| Compound | Symmetry | Case | Theory | Remark | Result |
|---|---|---|---|---|---|
| YPt gate on amorphous Al<sub>2</sub>O<sub>3</sub> | - | - | ML-r2SCAN meta-GGA | a learned potential made the glass; this method failed a lab check | gate electrode EWF 3.55 eV |
| VNiPd14 | P4/mmm | - | ML-r2SCAN meta-GGA | - | B<sub>0</sub> 184 GPa |
| La<sub>4</sub>TiO<sub>8</sub> (lanthanum titanium oxide) | #12 | (20-1) facet, from the bulk band edges | ML-r2SCAN meta-GGA | - | VBM depth below vacuum 5.88 eV |
| Zn<sub>2</sub>SiO<sub>5</sub> | #44 | Cl<sub>O</sub> | ML-r2SCAN with HSE06 band edges | further charges may be stable | transition level ε(0/-) measured from the VBM 2.74 eV |
| Gd<sub>2</sub>Ti<sub>7</sub>O<sub>3</sub>F<sub>14</sub> | #111 | - | ML-r2SCAN meta-GGA | - | ε<sub>elec</sub> from r2SCAN 4.21 |
| CuZn(110) on PtSi(011) (MnP structure) | - | - | ML-r2SCAN+rVV10 | this method failed a lab check | work of interfacial separation per unit area 2.43 J m⁻² |
| intermetallic Pt<sub>7</sub>Au<sub>2</sub> | #162 | - | ML-r2SCAN+rVV10 | - | shear modulus μ 54 GPa |
| V<sub>3</sub>IrC (vanadium iridium carbide) | #74 | - | ML-r2SCAN meta-GGA | - | estimated E<sub>gap</sub> 0.00 eV |
| interface between RuAl(110) and niobium monoxide-structured NbO(110) | - | - | ML-r2SCAN+rVV10 | this method failed a lab check | work of interfacial separation per unit area 3.35 J m⁻² |
| amorphous Fe8S73Se19 | - | - | ML-r2SCAN+rVV10 | a learned potential made the glass | ΔE<sub>f</sub> -0.01 eV/atom |
| YWN<sub>3</sub> (yttrium tungsten nitride) | #11 | calculated at 300 K | ML-r2SCAN meta-GGA | - | κ<sub>L</sub> (isotopically pure) 10.6 W/m·K |
| interface between Sr(111) and Zr-terminated orthorhombic perovskite-structured CaZrO<sub>3</sub>(010) | - | - | ML-r2SCAN+rVV10 | this method failed a lab check | work of interfacial separation per unit area 1.25 J m⁻² |
| Sr<sub>2</sub>YLaO<sub>6</sub> (strontium yttrium lanthanum oxide) | #14 | - | ML-r2SCAN meta-GGA | - | shear modulus μ 46.4 GPa |
| Zn<sub>2</sub>Si<sub>2</sub>Ag<sub>2</sub>Hg<sub>4</sub>TeSe<sub>11</sub> | #5 | - | ML-HSE06 hybrid DFT | - | ion-clamped dielectric constant 8.1 |
| Pd<sub>8</sub>Al<sub>2</sub>Sb (palladium aluminum antimonide) | #12 | - | ML-r2SCAN meta-GGA | - | shear modulus μ 38.0 GPa |
| Sr2SiS4 | Pnma | (101) surface | ML-r2SCAN meta-GGA | - | VBM depth below vacuum 4.86 eV |
| Cs<sub>4</sub>Rb<sub>2</sub>CuSi<sub>2</sub>O<sub>8</sub> | #136 | - | ML-HSE06 hybrid DFT | - | ion-clamped dielectric constant 2.73 |
| interface between Cu(001) and sinoite-structured Si<sub>2</sub>N<sub>2</sub>O(010) | - | - | ML-r2SCAN+rVV10 with HSE06 band edges | - | Schottky barrier to the conduction band 4.20 eV |
| Al<sub>4</sub>Ge<sub>4</sub>NO<sub>2</sub>F<sub>27</sub> | #1 | - | ML-r2SCAN+rVV10 | - | estimated E<sub>gap</sub> 2.24 eV |
| Na<sub>2</sub>HgSiTe<sub>2</sub>Se<sub>2</sub> | #5 | V<sub>Te</sub> | ML-HSE06 hybrid DFT | further charges may be stable | transition level ε(0/-) measured from the VBM 1.60 eV |
| high-temperature barium metasilicate | - | barium vacancy migration, ion charge: 2, path: the easiest | ML-HSE06 on a learned potential's paths | - | migration barrier 0.93 eV |
| cobalt gallium antimonide (CoGaSb2) | C222_1 | - | ML-r2SCAN+rVV10 | - | estimated E<sub>gap</sub> 0.00 eV |
| Ti5Au2Al | I4/mmm | - | ML-r2SCAN meta-GGA | - | shear modulus μ 60 GPa |
| amorphous Fe<sub>56</sub>Co<sub>15</sub>Nb<sub>4</sub>P<sub>25</sub> (at.%) | - | - | ML-r2SCAN meta-GGA | a learned potential made the glass | ΔE<sub>f</sub> -0.19 eV/atom |